Learned estimates of DFT results for known or invented materials (not simulated directly)

In6MoO12 in Pnma by ML-DFT (r2SCAN) → G 66 GPa
Mg2 Sr1 Ti4 in #71 by ML-DFT (r2SCAN) → G 26 GPa